Machine-learning estimates, not calculations

ML-estimated r2SCAN+rVV10 predicts that CsCl-type TlCl(110) covered by cubic TbHg(110) (remark: this method failed a lab check: work of separation) has an interfacial work of separation of 1.3 J/m^2.
ML-estimated r2SCAN+rVV10 predicts that cubic CdS(110) covered by bcc Na(110) (remark: this method failed a lab check: work of separation) has an interfacial work of separation of 0.9 J/m^2.
ML-estimated r2SCAN+rVV10 predicts that P63/mcm Zr5Si3(0001) on Im-3m Nb(110) has an interfacial work of separation of 4 J/m^2.
ML-estimated r2SCAN+rVV10 predicts that cubic ScS(100) covered by A15 Cr3Si(110) has an interfacial work of separation of 3 J/m^2.
ML-estimated r2SCAN+rVV10 predicts that rhombohedral B6P(10-11) covered by cubic PdCu3(110) (remark: this method failed a lab check: work of separation) has an interfacial work of separation of 3.4 J/m^2.
ML-estimated r2SCAN+rVV10 predicts that orthorhombic PdSe2(001) covered by delafossite PtCoO2(01-12) (remark: this method failed a lab check: work of separation) has an interfacial work of separation of 1 J/m^2.
ML-estimated r2SCAN+rVV10 gives fcc Pd(111) covered by orthorhombic Hf3AlN(001) an interfacial work of separation of 4.8 J/m^2.
ML-estimated r2SCAN+rVV10 predicts that C40 TaGe2(10-10) covered by AuCu3-type TmIn3(100) has an interfacial work of separation of 2.3 J/m^2.
ML-estimated r2SCAN+rVV10 gives rock-salt KF(100) covered by orthorhombic Ni2Ge(001) (remark: this method failed a lab check: work of separation) an interfacial work of separation of 0.6 J/m^2.
ML-estimated r2SCAN+rVV10 gives tetragonal Li2CN2(101) covered by tetragonal MoO2(100) (remark: this method failed a lab check: work of separation) an interfacial work of separation of 0.6 J/m^2.
ML-estimated r2SCAN+rVV10 predicts that tetragonal Dy2O2Te(103) covered by fcc Pd(110) (remark: this method failed a lab check: work of separation) has an interfacial work of separation of 1.8 J/m^2.
ML-estimated r2SCAN+rVV10 gives antiperovskite Ti3InN(100) covered by bcc Na(110) an interfacial work of separation of 1 J/m^2.
ML-estimated r2SCAN+rVV10 predicts that Ba(110) on YTaO4(−111) (M′-fergusonite structure) (remark: this method failed a lab check: a work of adhesion's change between two substrates) has an interfacial work of separation of 0.9 J/m^2.
ML-estimated r2SCAN+rVV10 predicts that fcc Rh(111) covered by cubic MgAg(110) has an interfacial work of separation of 3.5 J/m^2.
ML-estimated r2SCAN+rVV10 predicts that rhombohedral CaCO3(10-11) covered by rhombohedral RbLuSe2(10-14) has an interfacial work of separation of 0.6 J/m^2.
ML-estimated r2SCAN+rVV10 gives tetragonal TiAlN2(001) [rock salt (100)] covered by TiSi2(021) (Cmcm) an interfacial work of separation of 2.1 J/m^2.
ML-estimated r2SCAN+rVV10 predicts that cubic CuCl(110) covered by fcc Al(110) (remark: this method failed a lab check: work of separation) has an interfacial work of separation of 1.3 J/m^2.
ML-estimated r2SCAN+rVV10 predicts that R-3c NdAlO3(10-14) on I4/mmm Ba2ZrO4(110) has an interfacial work of separation of 1.9 J/m^2.
ML-estimated r2SCAN+rVV10 predicts that cubic ScB12(100) covered by cubic HfW2(110) has an interfacial work of separation of 5.7 J/m^2.
ML-estimated r2SCAN+rVV10 predicts that Fm-3m Al(111) on I4/mcm Ni2B(110) has an interfacial work of separation of 4.3 J/m^2.
ML-estimated r2SCAN+rVV10 gives cubic BaF2(111) covered by orthorhombic Pd3S(001) (remark: this method failed a lab check: work of separation) an interfacial work of separation of 0.6 J/m^2.
ML-estimated r2SCAN+rVV10 predicts that α-Pt2Si(100) covered by orthorhombic ZrPtGe(100) has an interfacial work of separation of 3.9 J/m^2.
ML-estimated r2SCAN+rVV10 gives P63/mmc NbSe2(0001) on I4/mcm Cr5B3(101) an interfacial work of separation of 2.1 J/m^2.
ML-estimated r2SCAN+rVV10 gives cubic ZrO2(111) covered by β′-NbRu(101) (remark: this method failed a lab check: work of separation) an interfacial work of separation of 2.2 J/m^2.